Estimates for ideal, clean interfaces

Crystal & Functional & Remark & Result \\
\hline
ZnGeP2(100)/Ga2AsP(001) [zincblende (100)] junction & estimated r²SCAN+rVV10 & - & work of interfacial separation 2.66 J/m2 \\
FeAl6(001)/SbI3(0001) junction & estimated r²SCAN+rVV10 & this method failed a lab check: work of separation & work of interfacial separation 0.65 J/m2 \\
MgAg(110)/YSF(10-10) junction & estimated r²SCAN+rVV10 & this method failed a lab check: work of separation & work of interfacial separation 0.54 J/m2 \\
Pt3Ge(101)/NaCl(110) junction & estimated r²SCAN+rVV10 & this method failed a lab check: work of separation & work of interfacial separation 0.58 J/m2 \\
Pa-3 SrN2O6(110) on Fd-3m Si(110) & estimated r²SCAN+rVV10 & - & work of interfacial separation 1.09 J/m2 \\
Pm-3m Ti3AlC(100) on I4/mcm Ta2B(001) & estimated r²SCAN+rVV10 & - & work of interfacial separation 4.94 J/m2 \\
ThSe(100)/Ba2CaWO6(001) junction & estimated r²SCAN+rVV10 & this method failed a lab check: work of separation & work of interfacial separation 1.66 J/m2 \\
WSe2(0001)/ZnWO4(110) junction & estimated r²SCAN+rVV10 & - & work of interfacial separation 0.34 J/m2 \\
Hf3AlN(010)/Co2MnGe(110) junction & estimated r²SCAN+rVV10 & - & work of interfacial separation 4.17 J/m2 \\
RuO2(110)/HfSiO4(100) junction & estimated r²SCAN+rVV10 & this method failed a lab check: work of separation & work of interfacial separation 0.87 J/m2 \\
monoclinic Ga2O3(100)/BaNiO3(10-10) junction & estimated r²SCAN+rVV10 & - & work of interfacial separation 0.89 J/m2 \\
P213 PtAl(111) on Fm-3m Na2O(111) & estimated r²SCAN+rVV10 & this method failed a lab check: work of separation & work of interfacial separation 1.65 J/m2 \\
BaNbO3(110)/ScAlN2(110) [wurtzite (10-10)] junction & estimated r²SCAN+rVV10 & this method failed a lab check: work of separation & work of interfacial separation 1.5 J/m2 \\
V3B4(001)/Li3N(11-20) junction & estimated r²SCAN+rVV10 & this method failed a lab check: work of separation & work of interfacial separation 2.88 J/m2 \\
Cu2SnTe3(010)/FeNi(100) junction & estimated r²SCAN+rVV10 & - & work of interfacial separation 2.16 J/m2 \\
AuZn(110)/hexagonal CdS(10-10) junction & estimated r²SCAN+rVV10 & this method failed a lab check: work of separation & work of interfacial separation 0.92 J/m2 \\
Ir(111) coating on TaN-terminated TaN(11−21) (ε-TaN type) & estimated r²SCAN+rVV10 & this method has passed no lab check, and failed one on pairs that react & work of separation (WoS) 3.79 J/m2 \\
ThTe(111)/Ti3Se4(10-10) junction & estimated r²SCAN+rVV10 & - & work of interfacial separation 2.02 J/m2 \\
GeSe(001)/SrNb2O6(010) junction & estimated r²SCAN+rVV10 & - & work of interfacial separation 0.43 J/m2 \\
Ti3Al(10-10)/Ti2AlN(10-10) junction & estimated r²SCAN+rVV10 & - & work of interfacial separation 2.95 J/m2 \\
Pm-3m NbIr3(111) on Pm-3m HfIr3(100) & estimated r²SCAN+rVV10 & - & work of interfacial separation 5.56 J/m2 \\
Pm-3m CuAu3(111) on R32 Ni3S2(10-11) & estimated r²SCAN+rVV10 & - & work of interfacial separation 1.41 J/m2 \\
YGe(010)/ThNi2(10-10) junction & estimated r²SCAN+rVV10 & - & work of interfacial separation 3.95 J/m2 \\
F-43m BeTe(111)B on C2/m As2Te3(100) & estimated r²SCAN+rVV10 & - & work of interfacial separation 0.14 J/m2 \\
Ir3Ge7(110)/KI(110) junction & estimated r²SCAN+rVV10 & this method failed a lab check: work of separation & work of interfacial separation 0.52 J/m2 \\
Co2Si(100)/LaGa2(0001) junction & estimated r²SCAN+rVV10 & - & work of interfacial separation 3.32 J/m2 \\
CuZn(110) coating on calcium hexaboride-type YB6(111) & estimated r²SCAN+rVV10 & this method has passed no lab check, and failed one on pairs that react & work of separation (WoS) 1.76 J/m2 \\
Ca(111) coating on litharge-type SnO(001) & estimated r²SCAN+rVV10 & this method failed a lab check: a work of adhesion's change between two substrates & work of separation (WoS) 0.61 J/m2 \\
Rh2P(100)/PdAs2(100) junction & estimated r²SCAN+rVV10 & - & work of interfacial separation 3.42 J/m2 \\
MnIr(110)/Dy(0001) junction & estimated r²SCAN+rVV10 & - & work of interfacial separation 3.78 J/m2 \\
Fm-3m Ca(100) on Fm-3m TiN(100) & estimated r²SCAN+rVV10 & - & work of interfacial separation 0.95 J/m2 \\
Pt5Se4(001)/NdTe(100) junction & estimated r²SCAN+rVV10 & - & work of interfacial separation 1.58 J/m2 \\